Predictions of a model fitted to DFT for possibly hypothetical materials (not simulated directly):

Compound  Space group  Case  Theory  Heat of solution ΔH_sol from the pure element [eV]
elemental manganese  I-43m, no. 217  dilute Sr impurity  ML-DFT (r2SCAN)  2.5